Rough figures, taken from calculations and perturbed at random.

Based on approximate DFT-r2SCAN, the (2+/+) CTL above the VBM for a defect pair of Ta replacing Zr and an O interstitial in monoclinic O₂Zr (remark: Ta_Zr–O_i(+1) is lower with its parts further apart) is estimated at -0.45 eV.
For a defect pair of Ga replacing Al and interstitial Cu in α-Al₂O₃ (R3̄c), the association energy for (Ga_Al–Cuᵢ)²⁺ formed from Ga_Al⁰ + Cuᵢ²⁺ (isolated defects minus complex) at the approximate PBE0 level of theory is 0.4 eV.
This section concerns a vertical tin diselenide/bismuth tellurochloride heterostructure of monolayers, whose conduction band discontinuity ΔEc (positive if higher in SnSe₂) in approximate r2SCAN+rVV10 with HSE06 band edges is about 0.5 eV.
For the metastable (0/−) CTL below the CBM of a defect pair of C replacing O and F replacing O in β-Ga₂O₃ (C2/m), approximate DFT-HSE06 yields about 0.80 eV.
Note on a defect pair of Mg replacing Si and Ti replacing Si in 4H-CSi: association energy for (Mg_Si–Ti_Si)²⁻ formed from Mg_Si²⁻ + Ti_Si⁰ (isolated defects minus complex) with approximate DFT-r2SCAN is 0.18 eV.
For S migration by the interstitial mechanism in SiO2 (P3221, α-quartz, charge -2), the upper limit on E_mig for 3D diffusion expected from approximate DFT-r2SCAN is 0.8 eV.
For migration of the Ta_Au–V_Au pair in fcc Au, we find the approximate DFT-r2SCAN highest saddle-point energy for solute jumps to be 1.55 eV.
Approximate PBE0 puts the (+/0) CTL above the VBM for Zr replacing Al in sapphire (Al₂O₃) at about 7.11 eV.
Approximate DFT-r2SCAN 3D migration energy barrier Em for Ta migration by the interstitial mechanism in In2O3 (Ia-3, bixbyite, charge +5) (remark: In r2SCAN a form with the displaced host atom further from the guest, or the host further rearranged, lies up to 1.2 eV below the lowest compact form): about 1.22 eV.
The ΔEm ([0 0 1] direction) for Feᵢ migration in β-N₄Si₃ (q=0, unpaired electrons: 2), according to approximate DFT-r2SCAN, is about 0.82 eV.
With approximate DFT-r2SCAN, the relative energy of the most stable configuration found at 5.39 Å separation (q = -3, closest pair set to zero) for a defect pair of Ag replacing Zn and a Zn monovacancy in sphalerite (SZn) (remark: Ag_Zn–v_Zn can rearrange into a lower defect) is about -0.3 eV.
In this work, the change in the band discontinuities ΔEv and ΔEc (In₀.₅Ga₀.₅As minus InP) for B incorporated on Ga or In sites at the In₀.₅Ga₀.₅As/InP(001) heterojunction interface (areal density 1.43 × 10¹⁴ cm⁻²) at the approximate DFT-r2SCAN level is about -0.01 eV.
Method: approximate DFT-HSE06; property: association energy for neutral defects (isolated defects minus complex); structure: a defect pair of a N-on-O antisite and an O monovacancy in sinoite (N₂OSi₂); value: -0.58 eV.
The predicted energy of segregation per defect for a Σ5(210) grain boundary in Cu with O in hole 1 and O in hole 2 and O in hole 3, using approximate r2SCAN (VASP, on a learned potential's structure, cutoff ev: 450, mesh ang: 32), is about -0.91 eV.
When crystalline Ni on amorphous HfSiO4 with 7 O/nm² between them (remark: a learned potential made the glass; doubtful) is treated with approximate r2SCAN with HSE06 band edges, the hole injection barrier is 2.8 eV.
When the orthorhombic lanthanum borate (011)/monoclinic ScAl₃N₄(010) [wurtzite (11-20)] heterojunction is treated with approximate r2SCAN+rVV10 with HSE06 band edges, the valence band discontinuity ΔEv (positive if higher in LaBO₃) is about -1.69 eV.
